Learned estimates of DFT results for known or invented materials

ML-r2SCAN run on amorphous Se45Al28B27 oxide (remark: a learned potential made the glass) finished: static dielectric constant = 6.31
ML-r2SCAN run on amorphous Ge39Ca26Se35 (remark: a learned potential made the glass) finished: static dielectric constant = 19.4
ML-r2SCAN run on Ge39As24S37 glass (remark: a learned potential made the glass) finished: static dielectric constant = 15.9
ML-r2SCAN run on amorphous Nb52Si39Zr9 oxide (remark: a learned potential made the glass) finished: static dielectric constant = 11.7